Within ML-r²SCAN+rVV10, Ag$_2$CdI$_4$ (silver cadmium iodide) in P-42m is found to have a cohesion energy calculated with SO coupling of 2.19 eV atom⁻¹.

Within ML-r²SCAN, Ba$_4$IrSc in P4/mmm is found to have a cohesion energy calculated with SO coupling of 3.27 eV atom⁻¹.

Within ML-r²SCAN, CaPtFeGe$_2$ in I-4m2 is found to have a cohesion energy calculated with SO coupling of 4.44 eV atom⁻¹.

Within ML-r²SCAN+rVV10, C13H8BrI2BO in P-1 is found to have a cohesion energy calculated with SO coupling of 5.14 eV atom⁻¹.

Cs3PbBr5 in P212121 was studied in ML-r²SCAN+rVV10, where its cohesion energy calculated with SO coupling equals 2.93 eV atom⁻¹.

HfGeSe in I4/mmm was studied in ML-r²SCAN+rVV10, where its cohesion energy calculated with SO coupling equals 5.32 eV atom⁻¹.

Within ML-r²SCAN, KScIr5Ge2 in P4/mmm is found to have a cohesion energy calculated with SO coupling of 5.33 eV atom⁻¹.

Within ML-r²SCAN, Y2Zn2Pd15Au10 in Immm is found to have a cohesion energy calculated with SO coupling of 4.15 eV atom⁻¹.

Within ML-r²SCAN, Ca$_2$AuMg$_7$ in P-4m2 is found to have a cohesion energy calculated with SO coupling of 2.11 eV atom⁻¹.

Pt$_8$Mn$_2$Ge in Pc was studied in ML-r²SCAN, where its cohesion energy calculated with SO coupling equals 5.05 eV atom⁻¹.

Within ML-r²SCAN+rVV10, KPt$_2$Te$_3$ in R-3m is found to have a cohesion energy calculated with SO coupling of 3.72 eV atom⁻¹.

Ca$_2$Rh$_8$Bi in C2/m was studied in ML-r²SCAN, where its cohesion energy calculated with SO coupling equals 4.57 eV atom⁻¹.

Hf$_3$Zr$_{15}$Ga$_2$Si$_{14}$Ni$_4$ in P2$_1$2$_1$2$_1$ was studied in ML-r²SCAN, where its cohesion energy calculated with SO coupling equals 5.93 eV atom⁻¹.

Within ML-r²SCAN+rVV10, BiSCl (bismuth sulfide chloride) in Pnma is found to have a cohesion energy calculated with SO coupling of 2.84 eV atom⁻¹.

Within ML-r²SCAN, Na$_2$SrP$_4$O$_{12}$ in P4/nbm is found to have a cohesion energy calculated with SO coupling of 5.32 eV atom⁻¹.

Y4AuTeS2 in P2/m was studied in ML-r²SCAN, where its cohesion energy calculated with SO coupling equals 5.23 eV atom⁻¹.

Within ML-r²SCAN, Ac$_{14}$O$_{16}$(SO$_2$)(SO$_4$)$_4$ in C2 is found to have a cohesion energy calculated with SO coupling of 6.04 eV atom⁻¹.

Rb$_3$GaSc$_4$ in Pmmn was studied in ML-r²SCAN, where its cohesion energy calculated with SO coupling equals 2.64 eV atom⁻¹.

Within ML-r²SCAN, Sc$_4$RuAu$_3$ in R-3m is found to have a cohesion energy calculated with SO coupling of 4.91 eV atom⁻¹.

Within ML-r²SCAN, NiBi in Pm-3m is found to have a cohesion energy calculated with SO coupling of 2.97 eV atom⁻¹.

Within ML-r²SCAN+rVV10, Zr$_2$Ti$_3$Te$_4$Se$_6$ in P6$_3$mc is found to have a cohesion energy calculated with SO coupling of 4.60 eV atom⁻¹.

Pt$_4$In$_3$Ga in Pmm2 was studied in ML-r²SCAN, where its cohesion energy calculated with SO coupling equals 4.33 eV atom⁻¹.

Within ML-r²SCAN, Ra$_3$La$_2$MoO$_9$ in P-3m1 is found to have a cohesion energy calculated with SO coupling of 5.92 eV atom⁻¹.

Within ML-r²SCAN, Pd$_2$NiAg$_2$ in R-3m is found to have a cohesion energy calculated with SO coupling of 3.72 eV atom⁻¹.